A fitted model's guesses for materials that may not exist (not first-principles results):

ML-r²SCAN with spin–orbit coupling predicts that KAlPO4F in Cc has an electronic band gap at the r2SCAN+SOC level of 6.42 eV. ML-r²SCAN with spin–orbit coupling gives monoclinic BaCaInGeN in P2₁/m, monoclinic an electronic band gap at the r2SCAN+SOC level of 0.16 eV.